Surrogate-model predictions

At the ML-predicted HSE level, the Li-Co pair (Li$_{i}$–Co$_{i}$) in sapphire (alumina) (remark: shallow levels aren't counted) shows an ε(3+/4+) − E$_{v}$ of 0.67 eV. According to ML-HSE, the Te-Si pair (TeO–SiHf) in monoclinic hafnium oxide (remark: shallow levels aren't counted) has an ε(2-/0) − E$_{v}$ of 5.15 eV. According to estimated HSE, the Zn-K pair (ZnZr–KZr) in m-zirconia (remark: shallow levels aren't counted) has an ε(5-/3-) − E$_{v}$ of 2.63 eV. According to estimated HSE, Hf on Ga's site next to interstitial F in InGaZnO4 (P2/m) (an ordered alloy) (remark: shallow levels aren't counted) has an ε(0/+) − E$_{v}$ of 0.58 eV. According to estimated HSE, Ge on B's site next to N on B's site in h-BN (P63/mmc) (remark: shallow levels aren't counted) has an ε(-/0) − E$_{v}$ of 3.49 eV. At the ML-HSE level, the Ca-C pair (CaSn–CSn) in rutile tin dioxide (P4$_{2}$/mnm) (remark: shallow levels aren't counted) shows an ε(2-/-) − E$_{v}$ of 1.71 eV. At the ML-predicted HSE level, the Fe-Al pair (FeHf–AlZr) in monoclinic ordered Hf$_{0.5}$Zr$_{0.5}$O$_{2}$ (Pc) (chemically ordered alloy) (remark: shallow levels aren't counted) shows an ε(+/2+) − E$_{v}$ of 0.41 eV. At the ML-HSE level, the Si-C pair (SiLa–CLa) in hexagonal lanthanum oxide (remark: shallow levels aren't counted) shows an ε(2-/0) − E$_{v}$ of 3.99 eV. According to ML-predicted HSE, interstitial vanadium adjacent to Li incorporated on the Al sublattice in 2H-aluminum nitride (remark: shallow levels aren't counted) has an ε(+/2+) − E$_{v}$ of 1.26 eV. At the ML-estimated HSE level, the Co-Te pair (Co$_{i}$–Te$_{Si}$) in diamond cubic silicon (Fd-3m) (remark: shallow levels aren't counted) shows an ε(2+/3+) − E$_{v}$ of 0.13 eV. At the ML-estimated HSE level, the Zn-Ge pair (ZnSi–GeC) in 4H-silicon carbide (P6$_{3}$mc) (remark: shallow levels aren't counted) shows an ε(2-/-) − E$_{v}$ of 2.08 eV. According to ML-HSE, the Sr-C pair (SrSi–CSi) in β-silicon nitride (remark: shallow levels aren't counted) has an ε(-/0) − E$_{v}$ of 1.76 eV. At the ML-estimated HSE level, the Zn-I pair (ZnSi–IO) in α-quartz silica (P3$_{2}$21) (remark: shallow levels aren't counted) shows an ε(2+/3+) − E$_{v}$ of 0.66 eV. At the ML-estimated HSE level, the N-La pair (NO–LaZn) in wurtzite zinc oxide (P6$_{3}$mc) (remark: shallow levels aren't counted) shows an ε(0/+) − E$_{v}$ of 0.91 eV. At the surrogate HSE level, the Sn-Cd pair (SnGe–CdSi) in zinc-blende Si$_{0.5}$Ge$_{0.5}$ (chemically ordered alloy) (remark: shallow levels aren't counted) shows an ε(-/0) − E$_{v}$ of 0.27 eV. According to ML-predicted HSE, the H-Ag pair (H$_{i}$–Ag$_{Sc}$) in cubic scandium oxide (Ia-3) (remark: shallow levels aren't counted) has an ε(+/2+) − E$_{v}$ of 0.2 eV.